Approximate values: calculated results with some random noise added.

For the ΔEm ([0 0 1] direction) for As migration by the interstitial mechanism in HfZrO4 (Pc, ordered ferroelectric, charge -1), the approximate HSE value is about 0.49 eV.
If approximate HSE is used for P substituting for Ge or Si at the Ge/Si(001) heterointerface (1.69 × 10¹⁴ atoms per square centimeter), the resulting solute energy difference (germanium interior minus silicon interior) is 0.41 eV.
At the approximate r²SCAN level, the (2+/+) CTL above the VBM for a magnesium–magnesium defect pair (Mg(B)–Mg(B)) in hexagonal BN (remark: Mg_B–Mg_B(+2) can rearrange into a lower defect; the host may rearrange around Mg_B–Mg_B(+2); the host may rearrange around Mg_B–Mg_B(+1); Mg_B–Mg_B can rearrange into a lower defect) is about -0.3 eV.
The approximate r²SCAN+rVV10 with HSE06 band edges functional places the Schottky barrier Φn for an Al(110) contact to 1L PtSe2 (remark: this method failed a lab check: a barrier's change between two contacts, against spectra) at 1.0 eV.
Within approximate HSE, the pair binding energy (positive = bound) for neutral defects for an arsenic–gallium defect pair (As(Si)–Ga(Si)) in low quartz (O2Si) comes to about 4.27 eV.
Result for Si substituting for Al or In at the In0.5Al0.5As/InP(001) interface (1.43 × 10¹⁴ atoms per square centimeter), approximate r²SCAN level, energy difference ΔE for In-site substitution in the first InP atomic layer, measured from the main interface site: 0.12 eV.
Based on approximate LDA (VASP, on a learned potential's structure, mesh ang: 32), the grain boundary segregation energy per defect for a (10-15) grain boundary in Ru, second form, with O in hole 2 is estimated at about -2.5 eV.
The approximate HSE value of the segregation energy from bulk AlN for As replacing N at the interface between AlN and the GaN(0001) substrate (2.85 × 10¹⁴ atoms per square centimeter) is -1.43 eV.
The value we adopt for the approximate HSE (2+/+) CTL above the VBM of F on O's site next to Sr on Hf's site in HfO2 (Pca21) (remark: the host may rearrange around F_O–Sr_Hf(+2); the host may rearrange around F_O–Sr_Hf(+1)) is 0.52 eV.
The predicted CBM of Bi2Te2Se relative to GaS for Bi2Te2Se/GaS bilayer, using approximate r²SCAN+rVV10 with HSE06 band edges, is about -1.3 eV.
The entry for C replacing N at the interface between AlN and the GaN(0001) substrate (2.85 × 10¹⁴ atoms per square centimeter) records the approximate HSE site energy when replacing nitrogen in the interior of GaN, with the main interface site taken as zero as about 0.0 eV.
With the approximate r²SCAN+rVV10 with HSE06 band edges functional, the Schottky barrier Φp for Pm-3m Pd3Sn(111) on R-3m Ge4As2Te7(0001) (remark: this method failed a lab check: a barrier's change between two metals on one substrate) works out to about 0.4 eV.
Turning to the GaP(110)–VGe2 interface (remark: this method failed its lab check), the approximate r²SCAN with HSE06 band edges Schottky barrier Φp amounts to about 1.06 eV.
The value we adopt for the approximate HSE metastable (2+/+) CTL above the VBM of a nitrogen–vacancy defect pair (N(P)–V(P)) in GaP (remark: N_P–v_P can rearrange into a lower defect) is about 0.10 eV.
We report the approximate HSE (2+/+) CTL below the CBM for an oxygen monovacancy (V(O)) in hexagonal La2O3 as about 1.9 eV.
Note that the approximate PBE0 pair binding energy (positive = bound) for Al(Ge)^{•} + Si(Ge)^{×} -> (Al(Ge)–Si(Ge))^{•} for an aluminum–silicon defect pair (Al(Ge)–Si(Ge)) in quartz-type GeO2 is about 0.3 eV.
